## monoclinic Ni$_{3}$Co in P2/m, no. 10
ML-r²SCAN results
visible light transmission (VLT) through a 10 nm film: 19.0 %

## rhombohedral ordered Ba$_{0.5}$Ca$_{0.5}$Po in R-3m, no. 166
ML-r2SCAN+rVV10 shifted to the HSE06 gap results
refractive index at 589 nm (E ⊥ c): 2.99

## Sr$_{2}$Si(100) on AlGaAs$_{2}$(112) [zincblende (110)]
ML-r2SCAN+rVV10 with HSE06 band edges results
conduction band offset ΔE$_{c}$ (positive if lower in AlGaAs$_{2}$): -0.36 eV

## trigonal Sc$_{2}$MoO$_{6}$ in P321, no. 150, at a temperature of 300 K
ML-r²SCAN results
median heat-carrier MFP: 28.5 nm

## hexagonal Zr$_{4}$C$_{3}$Te in P6$_{3}$/mmc, no. 194
ML-r²SCAN results
bulk-to-shear modulus ratio: 1.44

## monoclinic barium zinc pyrovanadate in P2$_{1}$/c, no. 14
ML-r²SCAN results
mean energy of the longitudinal polar phonons: 41.0 meV

## cubic LiSc$_{21}$MnCu$_{21}$P$_{29}$ in I-43d, no. 220
ML-r²SCAN results
largest squared thickness coupling factor: 0.38 %

## KNa2CdBiO in Cmcm
ML-r2SCAN+rVV10 results
calculated density: 4.86 g/cm³

## Re(0001) on a quartz-type SiO$_{2}$(0001) substrate
ML-r2SCAN+rVV10 results
interfacial spacing d: 3.19 Å

## CaHo2CBi in P4/mmm
ML-r²SCAN results
elastic constant C$_{11}$: 163 GPa

## tetragonal tribarium diantimonide in P4$_{3}$2$_{1}$2, no. 96
ML-r2SCAN shifted to the HSE06 gap results
refractive index for 589 nm light polarised parallel to the c-axis: 3.88

## orthorhombic K$_{2}$Be$_{3}$Se$_{4}$ in Ibam, no. 72
ML-r²SCAN results
hole density-of-states effective mass: 2.00 m₀

## glassy Si$_{0.38}$N$_{0.58}$O$_{0.04}$ (ρ = 3.077 g/cm³)
ML-r2SCAN+rVV10 results
remark: a learned potential made the glass; the potential biases the coordination
mean coordination number: 3.4

## Sr$_{3}$BiN(110) covered by YbPd(111)
ML-r2SCAN+rVV10 with HSE06 band edges results
remark: this method failed a lab check
p-SBH: 0.12 eV

## monoclinic CaNi$_{3}$Au$_{2}$ in P2$_{1}$/m, no. 11
ML-r²SCAN results
density of states at the Fermi level: 0.69 per eV per atom

## Fe4P4Pb7O23 in Cmcm
ML-r2SCAN, of the electrons alone, at long wavelengths results
birefringence δ: 0.043